* Ho₆Re₅ (I4/mmm), single Re ↔ Ho site swap, charge: 0: ML-r²SCAN swap energy ΔE_swap for two nearby atoms 3.58 eV